- K2GdP2S7 [C2]: ML-r²SCAN+rVV10 hole mass 2.12 m_e
- Na3SmMn3O3(AsO4)3 [P63/m]: ML-r²SCAN+U hole mass 4.7 m_e
- Li6Mn9Ge7O35 [Cm]: ML-r²SCAN+U+rVV10 hole mass 8.0 m_e
- SeS2 [Pbcn]: ML-r²SCAN+rVV10 hole mass 1.12 m_e
- KRbNpCl6 [P-31c]: ML-r²SCAN+rVV10 hole mass 40 m_e
- Cd2SnF6 [P-31m]: ML-r2SCAN hole mass 1.16 m_e
- Rb2BaGeS4 [I-42m]: ML-r²SCAN+rVV10 hole mass 1.89 m_e
- Cs2CaAcF8 [P-1]: ML-r2SCAN hole mass 10.4 m_e
- Ti3Al6In3CoO20 [P1]: ML-r²SCAN+U hole mass 22.3 m_e
- SbSCl9 [C2/m]: ML-r²SCAN+rVV10 hole mass 5.1 m_e
- MgAl2Cu6Ag3As3S16 [P-1]: ML-r²SCAN+rVV10 hole mass 1.83 m_e
- C10H10Br2CdN2 [P-1]: ML-r²SCAN+rVV10 hole mass 4.5 m_e